Machine-learning estimates, not calculations

Calculations on Bi4Si3O12(100) on top of CsCuO(100) with surrogate r2SCAN+rVV10 yield an ideal work of separation of 0.73 J m⁻².
Calculations on the Al(001)–ZnF2(100) interface with surrogate r2SCAN+rVV10 (remark: this method has passed no lab check, and failed one on pairs that react) yield an ideal work of separation of 1.18 J m⁻².
With surrogate r2SCAN+rVV10, we obtain for Pm-3m SrHg(111) on P-62m Pd2Si(0001) an ideal work of separation of 1.96 J m⁻².
Calculations on Pnnm Ti2Se(100) on R-3 Mo3Te4(10-11) with surrogate r2SCAN+rVV10 yield an ideal work of separation of 1.78 J m⁻².
Calculations on KMgF3(110) on top of KLuS2(10-14) with surrogate r2SCAN+rVV10 yield an ideal work of separation of 0.74 J m⁻².
Calculations on Ag2F(01-11) on top of WC(10-10) with surrogate r2SCAN+rVV10 yield an ideal work of separation of 1.63 J m⁻².
Calculations on BaAg2(011) on top of TiB2(10-12) with surrogate r2SCAN+rVV10 yield an ideal work of separation of 1.93 J m⁻².
Calculations on rhombohedral MoS2(0001) on top of hexagonal GaN(11-20) with surrogate r2SCAN+rVV10 yield an ideal work of separation of 0.35 J m⁻².